Rough figures, taken from calculations and perturbed at random

approximate HSE06 run on baddeleyite (ZrO2), complex of Y at a site normally held by Zr and substitutional Ga on the Zr site at nearest-neighbour separation (remark: the host may rearrange around Ga_Zr–Y_Zr(0); the host may rearrange around Ga_Zr(+1)) finished: fixed-charge binding energy (q = 0) = 1.7 eV
approximate HSE06 run on h-BN (P63/mmc), B on N's site next to Be on B's site finished: stabilization energy of the pair in B_N(-1) + Be_B(-1) → B_N–Be_B(-2) = -1.38 eV
approximate HSE06 run on alpha-quartz SiO2, nearest-neighbor pair of the O vacancy and substitutional C on the O sublattice (remark: C_O–v_O(+1) has rearranged away from the named sites; C_O–v_O(0) has rearranged away from the named sites) finished: thermodynamic +1/0 level above the valence band = 3.94 eV
approximate HSE06 run on α-Al2O3, Ca_Al-Si_Al complex finished: binding energy with pair and constituents neutral = 7.34 eV
approximate HSE06 run on HfSiO4 (I41/amd), La_Hf-Ti_Hf complex finished: energy of the +1/0 transition above the valence band top = 0.36 eV
approximate r2SCAN run on rock-salt MgO, Pt(i), q = 0 finished: energy barrier for diffusion (excluding formation) (in all three dimensions) = 1.03 eV
approximate HSE06 run on monoclinic HfO2, nearest-neighbor pair of a Li atom at an interstitial site and an Al_Hf substitution finished: ε(+1/0) above the valence band maximum = 0.55 eV
approximate HSE06 run on bulk 2H-WS2, N replacing a S atom next to a missing W atom finished: -1/-2 ionization level above the VBM = 0.9 eV